Estimates for ideal, clean interfaces

Xe (100) [Fm-3m] grown on SrTe (100) [Fm-3m]
functional: ML-r²SCAN+rVV10
work of separation: 0.1 J/m²

I4/mmm TiAl3(001) on Pna21 MgGeN2(010)
functional: ML-r²SCAN+rVV10
remark: this method failed a lab check: work of separation
work of separation: 2.8 J/m²

P63/mmc V2AlC(0001) on Pm-3m HfIr3(111)
functional: ML-r²SCAN+rVV10
work of separation: 6.7 J/m²

Pm-3m TmIn3(100) on P-3m1 MgBr2(0001)
functional: ML-r²SCAN+rVV10
remark: this method failed a lab check: work of separation
work of separation: 0.4 J/m²

Nb (110) [Im-3m] grown on VTc (110) [Pm-3m]
functional: ML-r²SCAN+rVV10
work of separation: 5 J/m²

Pm-3m YAg(100) on Cmcm YGe3(021)
functional: ML-r²SCAN+rVV10
work of separation: 2.8 J/m²

I41/amd ZrSiO4(100) on P42/mnm MgH2(110)
functional: ML-r²SCAN+rVV10
work of separation: 1 J/m²

TiRe (100) [Pm-3m] grown on Ta4N5 (100) [I4/m]
functional: ML-r²SCAN+rVV10
work of separation: 4.6 J/m²